Estimates, from a fitted model

For each compound: ML-estimated atomic volume [Å³]; ML-estimated Young modulus [GPa]
Ca<sub>2</sub>TaN<sub>3</sub> 15.39, 139
CaTe<sub>0.59</sub>Mo<sub>0.41</sub>O<sub>4</sub> 13.10, 99
Hg<sub>2</sub>ReO<sub>4</sub> 17.34, 51
BAsPO<sub>5</sub> 12.36, 75
P4/nmm BiSeIO<sub>3</sub> 19.49, 47.0
P2<sub>1</sub>/c SiIr<sub>2</sub>S<sub>6</sub> 17.75, 130
Li2.8Na1.2Si23 18.77, 118
Ba2Cu2SF6 16.13, 56
BaPrTl<sub>2</sub>PS<sub>6</sub> 26.5, 40.8
P21212 NiC6O4P2H5 11.64, 27.5
Sr2MgOsO6 12.30, 160
RbLaH<sub>2</sub>S<sub>2</sub>O<sub>9</sub> 13.35, 50.0
GdBeZnFeS<sub>5</sub> 18.79, 85
Cl26Cs4Cu5Pb3 28.0, 18.1
F-43m SeO4 16.95, 17.0
IrCo<sub>2</sub>Sb<sub>2</sub> 16.26, 165
NaMn6P4NO19 12.02, 101
Eu6Al16Co7 18.09, 116
CsH<sub>2</sub>SPO<sub>3</sub> 16.92, 21.2
NdSr<sub>2</sub>NbO<sub>6</sub> 14.60, 163
Cs2AgDy0.83Sb0.17Br6 35.2, 24.5
SmCoTeO6 12.34, 175
Fmmm Sr<sub>0.18</sub>O<sub>1.82</sub>B<sub>4</sub>Rh<sub>5</sub> 11.15, 239
H<sub>11</sub>PtBa<sub>6</sub>N<sub>3</sub>Cl<sub>2</sub>O 17.16, 41.5
AgCeCr<sub>4</sub>Se<sub>8</sub> 21.7, 72
In<sub>3</sub>Se<sub>4</sub> 25.9, 41.1
P1 SbTl<sub>3</sub>P<sub>4</sub> 25.3, 38.6
Cl3InSr 29.1, 26.2
Fd-3m Hf<sub>4</sub>Os<sub>2</sub>N 16.45, 251
NdB<sub>3</sub>F<sub>12</sub> 13.10, 40.1
ZrSi<sub>3</sub> 16.29, 234
Sr<sub>4</sub>NaAl<sub>2</sub>N<sub>8</sub>Cl<sub>3</sub>O<sub>18</sub> 14.64, 39.1